README: all listed values are machine-learned estimates of what the stated method would give and should not be cited as calculations or measurements. Some random noise has been added.

Estimated incremental binding energy (separate cluster and interstitial minus the combined complex, all neutral) for Ge (Fd-3m) containing Zn at an interstitial site attached to a monovacancy with four As substituted in its first shell (ML-HSE06): 3.6 eV.
With exchange and correlation described by ML-r2SCAN, the relaxed work of separation (impurity left on the energetically preferred surface) for Ga2O3(100) (β-gallia structure) coated with Os(0001), with B impurities at 1.2e15 cm⁻² at the boundary (remark: not checked against measurements) is 1.46 J/m².
In ML-r2SCAN, the solute segregation energy (energy with the dopant at its preferred interface site less that with it in the semiconductor) associated with interstitial O placed at the amorphous Ga0.9Al0.1O1.5-on-Si(001) interface (remark: an idealized interface; a learned potential made the glass) is -1.5 eV.
The ML-HSE06 prediction for the pair binding strength (energy by which the neutral pair lies below its separate neutral constituents) of a single Ru interstitial directly beside the Au-on-Hf substitution in HfSiO4 is 6.13 eV.
In this work, the total association energy (energy released when the vacancy and all dopants come together, all species neutral) for a single SiSn2V defect in germanium at the ML-HSE06 level is about 1.3 eV.
